Estimated by a model fitted to DFT

| crystal | space group | system | functional | remark | result |
|---|---|---|---|---|---|
| monoclinic HfO₂ | P2₁/c | hafnium-site yttrium adjacent to oxygen-site sulfur | surrogate DFT-HSE06 | shallow levels aren't counted | (7+/5+) CTL above the VBM 0.54 eV |
| hexagonal La2O3 | P-3m1 | Ti on La's site next to Zr on La's site | estimated DFT-HSE06 | shallow levels aren't counted | (2+/1+) CTL above the VBM 3.89 eV |
| InGaAs2 | P-4m2 | I migration by the vacancy mechanism, ordered zinc-blende, on As's site, paired with a vacancy of As, charge +1 | estimated DFT-HSE06 | - | migration barrier 2.69 eV |
| GaN | - | nitrogen self-interstitial adjacent to gallium-site strontium | ML-estimated DFT-HSE06 | - | E_bind (positive = bound) for Sr_Ga¹⁻ + Nᵢ⁰ → (Sr_Ga–Nᵢ)¹⁻ 0.33 eV |
| AlAs | F-43m | Ta migration by the interstitial mechanism, zinc-blende, charge 0 | ML-estimated DFT-r2SCAN | - | migration barrier 1.89 eV |
| GaAs | - | gallium-site tin adjacent to gallium-site lutetium | surrogate DFT-HSE06 | - | E_bind (positive = bound) for neutral defects -0.02 eV |
| 4H-SiC | P6₃mc | oxygen in an interstitial position adjacent to carbon-site silver | ML-predicted DFT-HSE06 | shallow levels aren't counted | (1+/0) CTL below the CBM 2.06 eV |
| MgO | - | magnesium vacancy defect adjacent to magnesium-site iron | ML-predicted DFT-HSE06 | shallow levels aren't counted | (1+/0) CTL above the VBM 0.37 eV |
| rhombohedral LaAlO₃ | - | lanthanum-site hafnium adjacent to lanthanum-site beryllium | ML-estimated DFT-HSE06 | shallow levels aren't counted | (2-/3-) CTL above the VBM 5.31 eV |
| wurtzite AlN | P63mc | S on N's site next to interstitial vanadium (V, which isn't a vacancy) | ML-DFT-HSE06 | shallow levels aren't counted | (4+/3+) CTL above the VBM 1.17 eV |
| alpha-quartz SiO₂ | P3₂21 | silicon-site phosphorus adjacent to silicon-site sodium | ML-DFT-HSE06 | shallow levels aren't counted | (2+/1+) CTL above the VBM 0.49 eV |
| ZnO | - | chromium in an interstitial position adjacent to zinc-site silicon | ML-DFT-HSE06 | shallow levels aren't counted | (5+/4+) CTL above the VBM 0.06 eV |
| C | Fd-3m | nickel in an interstitial position adjacent to nitrogen at a substitutional site | ML-DFT-HSE06 | - | E_bind (positive = bound) for N_C¹⁻ + Niᵢ¹⁻ → (N_C–Niᵢ)²⁻ 1.68 eV |
| Si | - | selenium at a substitutional site adjacent to gallium at a substitutional site | surrogate DFT-HSE06 | - | E_bind (positive = bound) for neutral defects 1.89 eV |
| zincblende Si₀.₅Ge₀.₅ | - | hydrogen in an interstitial position adjacent to germanium-site platinum, long-range-ordered alloy | ML-estimated DFT-HSE06 | - | E_bind (positive = bound) for Pt_Ge⁰ + Hᵢ¹⁻ → (Pt_Ge–Hᵢ)¹⁻ 1.05 eV |
| rutile SnO₂ | P4₂/mnm | lithium in an interstitial position adjacent to chlorine in an interstitial position | estimated DFT-HSE06 | shallow levels aren't counted | (2+/0) CTL above the VBM 2.83 eV |
| β-Si₃N₄ | P6₃/m | lithium in an interstitial position adjacent to silicon-site boron | estimated DFT-HSE06 | shallow levels aren't counted | (1+/0) CTL above the VBM 0.15 eV |
| 2H-WSe₂ | - | tungsten-site strontium adjacent to tungsten-site niobium | ML-DFT-HSE06 | - | E_bind (positive = bound) for Nb_W¹⁻ + Sr_W¹⁻ → (Nb_W–Sr_W)²⁻ -0.2 eV |
| InGaZnO₄ | P2/m | indium-site strontium adjacent to zinc-site calcium, long-range-ordered alloy | estimated DFT-HSE06 | shallow levels aren't counted | (0/1-) CTL above the VBM 0.55 eV |
| InP | - | phosphorus vacancy defect adjacent to phosphorus-site oxygen | estimated DFT-HSE06 | shallow levels aren't counted | (2+/0) CTL above the VBM 0.74 eV |
| theta-Al₂O₃ | - | beryllium in an interstitial position adjacent to aluminum-site lithium | ML-DFT-HSE06 | shallow levels aren't counted | (1+/0) CTL above the VBM 0.58 eV |
| BN | F-43m | gold hopping between interstitial positions, zinc-blende, singly positive | ML-estimated DFT-HSE06 | - | migration barrier 1.42 eV |
| sinoite (Si₂N₂O) | - | oxygen-on-nitrogen antisite defect adjacent to silicon-site copper | ML-predicted DFT-HSE06 | - | E_bind (positive = bound) for n-type limit, EF = Ec -0.8 eV |
| HfSiO₄ | I4₁/amd | Vac_O-mediated P_O diffusion, zircon-type, singly positive | ML-DFT-HSE06 | - | migration barrier 2.51 eV |
| Ag | - | Vac_Ag-mediated As_Ag diffusion | ML-estimated DFT-r2SCAN | - | migration barrier 0.51 eV |
| ZrO2 | P42/nmc | Ti migration by the interstitial mechanism, tetragonal, charge +1 | ML-estimated DFT-r2SCAN | - | migration barrier 2.16 eV |
| alpha-SnO | P4/nmm | N on O's site next to P on Sn's site | surrogate DFT-HSE06 | - | E_bind (positive = bound) for neutral defects 1.21 eV |
| zinc-blende GaSb | F-43m | Te on Sb's site next to interstitial Cu | surrogate DFT-HSE06 | - | E_bind (positive = bound) for Te_Sb¹⁺ + Cuᵢ¹⁺ → (Te_Sb–Cuᵢ)²⁺ -0.22 eV |
| beta-Ga2O3 | C2/m | C on Ga's site next to interstitial H | ML-estimated DFT-HSE06 | - | E_bind (positive = bound) for C_Ga¹⁺ + Hᵢ¹⁺ + 2 e⁻ → (C_Ga–Hᵢ)⁰ 1.85 eV |
| cubic Sc₂O₃ | Ia-3 | chromium in an interstitial position adjacent to scandium-site silver | surrogate DFT-HSE06 | - | E_bind (positive = bound) for Ag_Sc²⁻ + Crᵢ⁰ → (Ag_Sc–Crᵢ)²⁻ 0.63 eV |
| TaN | P-6m2 | Zr migration by the vacancy mechanism, WC-type, on N's site, paired with a vacancy of N | estimated DFT-r2SCAN | - | migration barrier 5.14 eV |
| ordered Hf₀.₅Zr₀.₅O₂ | Pc | iron in an interstitial position adjacent to a hafnium vacancy defect, long-range-ordered alloy | ML-predicted DFT-HSE06 | - | E_bind (positive = bound) for neutral defects 7.25 eV |